Estimates, from a fitted model

GaScFe2 possesses an ML-estimated total thermal conductivity of 9.0 W m⁻¹ K⁻¹.
Sb2AsPr2 possesses an ML-estimated bulk modulus B of 61 gigapascals.
Nb4GaN8 possesses an ML-estimated energy gap of 1.7 eV.
Hf3W7 possesses an ML-estimated hardness of 777 HV.